# Neural-network predictions for possibly hypothetical materials

[ML-r2SCAN on a learned potential's paths] CoIr7 in #225, iridium vacancy migration, path: the easiest: migration barrier E_m = 2.51 eV
[ML-r2SCAN meta-GGA] TaNi3 in #194, nickel–tantalum anti-site defect pair, charge: 0: energy required to interchange two atoms on nearby lattice sites = 2.81 eV